{"formula": "Zn3AgPd14Ru6", "sg": "No. 123", "xc": "ML-r2SCAN", "formation energy [eV/atom]": -0.08}